Learned estimates of DFT results for materials that may not exist

crystal, space group, case, method, remark, result
rhombohedral SrCN2(01-12)/orthorhombic Ca2Si(100) stack, -, -, ML-r2SCAN+rVV10 with HSE06 band edges, -, Ev(film) - Ev(substrate) -3.33 eV
F-43m ZnTe(110) on P42/mnm ZnF2(100), -, -, ML-r2SCAN+rVV10 with HSE06 band edges, -, Ev(film) - Ev(substrate) 4.55 eV
Ba3Zr2SnPbO8, #123, -, ML-r2SCAN, -, predicted band-gap energy 0.91 eV
Ra3CaSr2O6, #164, -, ML-r2SCAN, -, effective mass of a hole (m*h) 1.72 m_0
LaYAl2O6, Pmc21, -, ML-r2SCAN, -, formation energy per atom -3.63 eV/atom
non-crystalline SiTeSe (atomic ratio Si:Te:Se = 16:47:37), -, -, ML-r2SCAN+D3, a learned potential made the glass, predicted band gap (tail states excluded) 1.28 eV
interface between Rh(111) and YTaO4(010), -, -, ML-r2SCAN+rVV10 with HSE06 band edges, -, electron Schottky barrier 1.51 eV
(201) ScTiFeSi2 surface, #12, -, ML-r2SCAN, -, WF 3.63 eV
beta-NaFeO2-type magnesium tin nitride, -, Al substitutional on Mg, ML-r2SCAN with HSE06 band edges, further charges may be stable, (+1/0) level relative to the valence band maximum 2.25 eV
KCuSc2S4, #160, -, ML-r2SCAN+rVV10, -, K0 68 GPa
amorphous Si13Ga6Te72Se9, -, -, ML-HSE06, a learned potential made the glass, predicted band gap (tail states excluded) 1.43 eV
Sr3In4Ga2As6, #186, -, ML-r2SCAN, -, electron band mass 0.118 m_0
Ra2TeSe, R-3m, (11-20) surface, ML-r2SCAN+rVV10, -, ionization potential (IP) 4.23 eV
Na4AgTeO6, #15, -, ML-r2SCAN, -, static dielectric constant 9.9
BaCa2CdF8, R-3m, -, "ML-r2SCAN, quasi-harmonic to first order", -, mean linear thermal expansion coefficient at 300 K from r2SCAN 18.9 10⁻⁶/K
cubic In2O3(110)/orthorhombic Cs2S3(010) stack, -, -, ML-r2SCAN+rVV10 with HSE06 band edges, -, Ev(film) - Ev(substrate) -1.59 eV
NbSi2 on Cd2SeTe(001), -, -, ML-r2SCAN, -, areal energy density of the interface 1.44 J m-2
V10Ge2Ir3Rh9, #1, -, ML-r2SCAN, -, free-carrier plasma frequency 2.07 eV
interface between Ce(111) and MoSi2(001), -, -, ML-r2SCAN+rVV10, this method failed a lab check, work of separation 3.50 J m-2
(312) Ba4Ir3O10 surface, #64, from the bulk band edges, ML-HSE06, -, ionization potential (IP) 4.15 eV
TlSbO4, #60, -, "ML-r2SCAN, quasi-harmonic to first order", -, mean linear thermal expansion coefficient at 300 K from r2SCAN 5.3 10⁻⁶/K
In0.125Ga0.875As0.6875P0.3125/InP heterojunction grown on ZnSe(001), -, -, ML-HSE06+SOC, this method failed a lab check, Ec(second layer) - Ec(first layer) -0.17 eV
Cs2BaAuBr3Cl2, #147, 300 K, ML-r2SCAN+rVV10, -, isotopically pure κph 0.313 W/m·K
tetragonal BaS3(101)/rock-salt NdTe(100) junction, -, -, ML-r2SCAN+rVV10, this method failed a lab check, work of separation 1.20 J m-2
HfSn2, Cmcm, (110) surface, ML-r2SCAN, -, WF 4.29 eV
monolayer α-In2Se3 (octahedral In down) on PdTe2, -, -, ML-r2SCAN+rVV10, -, work of separation without relaxation 0.33 J m-2
Ag(001) on KMgF3(110) (cubic perovskite structure), -, -, ML-r2SCAN+rVV10 with HSE06 band edges, -, electron Schottky barrier 3.33 eV
(201) Lu2Pd2Sn surface, #127, -, ML-RPBE, -, ΔE_H (RPBE) -0.34 eV
trigonal ZrTe2(0001) on orthorhombic AlGaN2(100) [wurtzite (11-20)], -, -, ML-r2SCAN+rVV10 with HSE06 band edges, this method failed a lab check, electron Schottky barrier 2.81 eV
Ba2Ra4Fe3As3O18, #5, 300 K, ML-r2SCAN+U, -, isotopically pure κph 1.99 W/m·K
orthorhombic Co2Si(001) on rock-salt KH(100), -, -, ML-r2SCAN+rVV10 with HSE06 band edges, this method failed a lab check, electron Schottky barrier 1.15 eV
Sb2TeO2, #160, -, ML-r2SCAN+rVV10, -, static dielectric constant 138